Estimates from a network trained on simulations for materials that may not exist (not first-principles results)

* BaSc2SnSe6 (barium scandium tin selenide) (C2/c, monoclinic): ML-r2SCAN+rVV10 second-order elastic constant C12 27 GPa
* BaMg6Ni5Pd4 (C2): ML-r²SCAN second-order elastic constant C12 65 GPa
* HfNb2C3 (Immm): ML-r²SCAN second-order elastic constant C12 126 GPa
* SrLa2Al4 (Immm): ML-r²SCAN second-order elastic constant C12 28 GPa